K₂BaLi₂P₄O₁₆ (space group C2/m)
functional: ML-r²SCAN+U
E_form: -2.33 eV/atom

ZrSc₂O₅ (space group C2/c)
functional: ML-r²SCAN
E_form: -3.77 eV/atom